ML-r²SCAN+rVV10 predicts that amorphous Hf84Lu16 oxynitride with 31% N (remark: a learned potential made the glass) has a density of 9.9 g/cm³.
ML-r²SCAN+rVV10 predicts that amorphous As70Zn23Ge7 oxide (remark: a learned potential made the glass) has a density of 4.3 g/cm³.
ML-DFT-r2SCAN gives Fe$_{56}$Co$_{31}$Zr$_{13}$ metallic glass (at.%) (remark: a learned potential made the glass) a density of 7.8 g/cm³.
ML-r²SCAN+rVV10 predicts that a-Si$_{0.46}$La$_{0.31}$Nb$_{0.23}$O$_{0.59}$N$_{0.92}$ (remark: a learned potential made the glass) has a density of 4.9 g/cm³.
ML-r²SCAN+rVV10 predicts that a-Ga$_2$O$_3$–MgO–SnO$_2$ (56.2 mol% Ga$_2$O$_3$, 25 mol% MgO, 18.8 mol% SnO$_2$) (remark: a learned potential made the glass) has a density of 5.2 g/cm³.
ML-r²SCAN+rVV10 predicts that a-HfO$_{1.19}$N$_{0.54}$ (remark: a learned potential made the glass) has a density of 10.0 g/cm³.
ML-r²SCAN+rVV10 predicts that a-SnO$_2$–ZnO–Ga$_2$O$_3$ (74.7 mol% SnO$_2$, 20 mol% ZnO, 5.3 mol% Ga$_2$O$_3$) (remark: a learned potential made the glass) has a density of 6.4 g/cm³.
ML-r²SCAN+rVV10 predicts that amorphous La59Al41 oxide (remark: a learned potential made the glass) has a density of 5.2 g/cm³.
ML-r²SCAN+rVV10 predicts that amorphous Sb42Ge9Se37Te12 (remark: a learned potential made the glass) has a density of 5.4 g/cm³.
ML-DFT-r2SCAN gives Fe$_{75}$Co$_{15}$Ti$_{10}$ metallic glass (at.%) (remark: a learned potential made the glass) a density of 7.5 g/cm³.
ML-r²SCAN+rVV10 predicts that a-As$_{17}$Sb$_{19}$Se$_{64}$ (at.%) (remark: a learned potential made the glass) has a density of 4.8 g/cm³.
ML-r²SCAN+rVV10 predicts that amorphous Mo51W31Zn18 oxide (remark: a learned potential made the glass) has a density of 5.1 g/cm³.
ML-r²SCAN+rVV10 predicts that amorphous Si69P31 oxide (remark: a learned potential made the glass) has a density of 2.3 g/cm³.
ML-r²SCAN+rVV10 gives amorphous Hf77Zr19Ta4 oxide (remark: a learned potential made the glass) a density of 8.7 g/cm³.
ML-r²SCAN+rVV10 predicts that Y$_{42}$Ga$_{40}$As$_{18}$ metallic glass (at.%) (remark: a learned potential made the glass) has a density of 5.5 g/cm³.
ML-r²SCAN+rVV10 predicts that amorphous Ag64B36 oxynitride with 22% N (remark: a learned potential made the glass) has a density of 5.8 g/cm³.
ML-r²SCAN+rVV10 gives a-Ge$_{53}$Sb$_{18}$S$_{29}$ (at.%) (remark: a learned potential made the glass) a density of 4.6 g/cm³.
ML-DFT-r2SCAN predicts that amorphous Ni39B61 (remark: a learned potential made the glass) has a density of 6.4 g/cm³.
ML-r²SCAN+rVV10 gives amorphous N66Y34 oxynitride with 41% N (remark: a learned potential made the glass) a density of 4.1 g/cm³.
ML-r²SCAN+rVV10 predicts that a-GeO$_2$–TiO$_2$ (53 mol% GeO$_2$, 47 mol% TiO$_2$) (remark: a learned potential made the glass) has a density of 3.8 g/cm³.
ML-DFT-r2SCAN gives Ni$_{68}$Y$_9$Si$_{23}$ metallic glass (at.%) (remark: a learned potential made the glass) a density of 7.3 g/cm³.
ML-r²SCAN+rVV10 predicts that a-TiO$_2$–Al$_2$O$_3$ (76.5 mol% TiO$_2$, 23.5 mol% Al$_2$O$_3$) (remark: a learned potential made the glass) has a density of 3.7 g/cm³.
ML-DFT-r2SCAN predicts that amorphous Co63B17Al20 (remark: a learned potential made the glass) has a density of 7.1 g/cm³.
ML-r²SCAN+rVV10 gives a-B$_2$O$_3$–CaO–Al$_2$O$_3$–P$_2$O$_5$ (42.9 mol% B$_2$O$_3$, 41.3 mol% CaO, 11.1 mol% Al$_2$O$_3$, 4.8 mol% P$_2$O$_5$) (remark: a learned potential made the glass) a density of 2.5 g/cm³.